Estimated by a model fitted to DFT

{"compound": "monoclinic HfO2", "space_group": "P21/c", "system": "Ag on Hf's site next to Sn on Hf's site", "method": "ML-estimated HSE06", "E_bind for (Ag_{Hf}-Sn_{Hf}) (q = -5) from Ag_{Hf} (q = -3) + Sn_{Hf} (q = -2) (positive means attraction) [eV]": -0.81}
{"compound": "4H-carborundum", "system": "As_{C}–Be_{i}", "method": "estimated HSE06", "E_bind for (As_{C}-Be_{i}) (q = +3) from As_{C} (q = +1) + Be_{i} (q = +2) (positive means attraction) [eV]": -0.82}